Surrogate-model predictions (not calculations).

## Ti₅Si₃/ZnO(0001) Schottky junction
ML-r2SCAN with HSE06 band edges results
remark: this method failed a lab check
electron barrier: -0.82 eV

## RhGe/ZnO(10-10) Schottky junction
ML-r2SCAN with HSE06 band edges results
remark: this method failed a lab check
electron barrier: 0.01 eV

## Ni2In3 on Si(110), with segregated C
ML-r2SCAN with HSE06 band edges results
remark: this method failed a lab check
electron barrier: 0.58 eV

## ScPd₂Ga/β-Ga₂O₃(001) Schottky junction
ML-r2SCAN with HSE06 band edges results
remark: this method failed a lab check
electron barrier: 0.04 eV

## PdSn/AlP(110) Schottky junction
ML-r2SCAN with HSE06 band edges results
remark: this method failed a lab check
electron barrier: 0.90 eV

## YPd3 on 4H-SiC(0001)
ML-r2SCAN with HSE06 band edges results
remark: this method failed a lab check
electron barrier: 1.46 eV

## ScIr on GaN(10-10)
ML-r2SCAN with HSE06 band edges results
remark: this method failed a lab check
electron barrier: 0.65 eV

## LaPb₃/diamond(100) Schottky junction
ML-r2SCAN with HSE06 band edges results
remark: this method failed a lab check
electron barrier: 4.41 eV

## TiAl₃/ZnO(0001) Schottky junction
ML-r2SCAN with HSE06 band edges results
remark: this method failed a lab check
electron barrier: -0.78 eV

## HfGa₃/GaAs(100) Schottky junction
ML-r2SCAN with HSE06 band edges results
remark: this method failed a lab check
electron barrier: 0.56 eV

## ZrSi/diamond(100) Schottky junction
ML-r2SCAN with HSE06 band edges results
remark: this method failed a lab check
electron barrier: 3.98 eV

## MgB2 on ZnO(10-10)
ML-r2SCAN with HSE06 band edges results
remark: this method failed a lab check
electron barrier: -0.14 eV

## Zr₂Cu/Ge(110) Schottky junction
ML-r2SCAN with HSE06 band edges results
remark: this method failed a lab check
electron barrier: 0.56 eV

## OsB₂/In₂AsP(001) Schottky junction
ML-r2SCAN with HSE06 band edges results
remark: this method failed a lab check
electron barrier: -0.11 eV

## Pt₃Pb/O-terminated diamond(111) Schottky junction
ML-r2SCAN with HSE06 band edges results
remark: this method failed a lab check
electron barrier: 3.51 eV

## LaSe/CdSe(0001) Schottky junction
ML-r2SCAN with HSE06 band edges results
remark: this method failed a lab check
electron barrier: -0.40 eV

## Lu₃Si₅/O-terminated diamond(110) Schottky junction
ML-r2SCAN with HSE06 band edges results
remark: this method failed a lab check
electron barrier: 2.91 eV

## ScRh₃/AlGaN₂(000-1) Schottky junction
ML-r2SCAN with HSE06 band edges results
remark: this method failed a lab check
electron barrier: 0.96 eV

## LaSi₂/AlN(000-1) Schottky junction
ML-r2SCAN with HSE06 band edges results
remark: this method failed a lab check
electron barrier: 2.59 eV

## ScRh/Si(100) Schottky junction, with N segregation
ML-r2SCAN with HSE06 band edges results
remark: this method failed a lab check
electron barrier: 0.30 eV

## TiGa₃/diamond(100) Schottky junction
ML-r2SCAN with HSE06 band edges results
remark: this method failed a lab check
electron barrier: 3.95 eV

## InP₃/ZnO(0001) Schottky junction
ML-r2SCAN with HSE06 band edges results
remark: this method failed a lab check
electron barrier: -0.30 eV

## Ni₄B₃/GaN(000-1) Schottky junction
ML-r2SCAN with HSE06 band edges results
remark: this method failed a lab check
electron barrier: 0.44 eV

## Ru₂P/BeTe(001) Schottky junction
ML-r2SCAN with HSE06 band edges results
remark: this method failed a lab check
electron barrier: 2.03 eV

## IrO2 on α-Ga2O3(11-20)
ML-r2SCAN with HSE06 band edges results
remark: this method failed a lab check
electron barrier: 1.86 eV

## CrSi/AlGaSb₂(110) Schottky junction
ML-r2SCAN with HSE06 band edges results
remark: this method failed a lab check
electron barrier: 0.35 eV

## LuSi/CdSe(000-1) Schottky junction
ML-r2SCAN with HSE06 band edges results
remark: this method failed a lab check
electron barrier: -0.12 eV

## MgIr₂/β-Ga₂O₃(001) Schottky junction
ML-r2SCAN with HSE06 band edges results
remark: this method failed a lab check
electron barrier: 0.27 eV

## Hf₂Ga/InAlAs₂(110) Schottky junction
ML-r2SCAN with HSE06 band edges results
remark: this method failed a lab check
electron barrier: 0.37 eV

## YRh₅/Si(111) Schottky junction
ML-r2SCAN with HSE06 band edges results
remark: this method failed a lab check
electron barrier: 0.55 eV

## ZrNi on InGaP2(110)
ML-r2SCAN with HSE06 band edges results
remark: this method failed a lab check
electron barrier: 0.76 eV

## VPd₃/GaN(000-1) Schottky junction
ML-r2SCAN with HSE06 band edges results
remark: this method failed a lab check
electron barrier: 1.36 eV